Estimates, from a fitted model

For each compound: ML-estimated high-frequency permittivity; ML-estimated total thermal conductivity [W m⁻¹ K⁻¹]; ML-estimated mean atomic volume [Å³/atom]; ML-estimated shear modulus [GPa]; ML-estimated Debye temperature [K]
Zr0.77La0.23O1.9 is 4.5 2.33 12.89 83 525
HgGa2GeAs4 (I-42m) is 14 3.69 23.6 37.4 269
BeSiP2 is 9 65 16.54 72 657
Ba2MoO4 (C2/c) is 5.1 4.81 15.66 55 359
stannic chloride is 2.9 1.25 31.7 4.60 135
CsC3 is 2.7 4.91 24.5 8.8 169
Li2KH6N3 is 2.5 2.44 10.07 15.9 430
GaLaSrTe4 (I4/mmm) is 7.9 0.71 34.3 16.1 169
Dy2CuO4 (I4/mmm) is 5.9 6.7 12.35 69 382
Pt7Ga3K3S20 is 7.0 3.45 22.3 16.5 205
NiGeCaO4 (Pna2_1) is 3.4 3.17 12.23 54 488
Cs0.06K0.94ErF4 is 2.0 2.52 15.62 23.8 298
NbNaSiO5 is 3.6 2.73 12.19 55 530
Cu3Zr4CaO12 is 5.1 2.85 11.24 94 570
Ge0.91As0.09 is 18 8.3 21.8 42.7 321
CGe is 7.3 536 11.92 164 741
Ti3In2CoSe10 is 13 1.14 22.9 20.5 214
MgSmAsO is 7.4 4.07 18.79 51 361
Se0.9S0.1 is 8 1.08 27.1 9.6 153
antimony monophosphide is 24 9.2 23.9 28.2 253
Pb1.83Mg0.7Nb1.3O6.39 is 5.5 1.16 13.30 53 341
H4Hg2P2S9 is 5.0 1.02 19.93 9.0 179
LiBrO3 (P6_3) is 3.0 1.47 13.30 19.0 318
Al0.5888Sn0.0512In0.13Ga0.23N is 4.7 10.0 11.55 101 668